# Predictions of a model fitted to DFT (not calculations)

Calculations on AcI₂Br in Cmcm with ML-r2SCAN+rVV10 yield an effective mass of holes of 1.21 m0.
Calculations on Ba4ZrSb9Te18 in I4/mmm with ML-r2SCAN, from the Fermi surface yield an average plasma frequency of 2.23 eV.
With ML-r2SCAN+D3, we obtain for amorphous As₃₉Sb₇Te₅₄ (remark: a learned potential made the glass) a predicted bandgap energy with band tails omitted of 0.99 eV.
Calculations on Sn₇VO₁₆ in Cmmm with ML-r²SCAN yield a CBM effective mass of 3.2 m0.
With ML-r²SCAN, we obtain for a neutral vacancy on the Na sublattice (VNa) in NaPS₃ in C2/m (sodium-rich environment) an E_form of 3.89 eV.
Calculations on TlSb on amorphous Al2O3 with ML-r²SCAN (remark: a learned potential made the glass; this method failed a lab check) yield an effective metal work function of 4.04 eV.
Calculations on RbGaS₂ (102) in I-42d with ML-r²SCAN yield a surface energy γ of 0.41 J/m^2.
With ML-r2SCANh, we obtain for SrLa₂PtO₆ in P2₁/c an E_f of -2.72 eV atom⁻¹.
Calculations on Ho₃Tl₄ in R-3 with ML-r²SCAN yield a B_0 of 61 GPa.
Calculations on cobalt(0001) on an antimony trioxide (100) substrate with ML-r2SCAN+rVV10 with HSE06 band edges yield an n-SBH of 1.16 eV.
With ML-r²SCAN, we obtain for ordered HoTa₀.₇₅Nb₀.₂₅O₄ in P-6m2 (remark: without LO-TO splitting) a maximum zone-center phonon frequency (no LO-TO splitting) of 856 cm-1.
Calculations on GdSi2 on 3C-SiC(110) with ML-r2SCAN with HSE06 band edges (remark: this method failed a lab check; 4f levels left out) yield an n-SBH of 0.67 eV.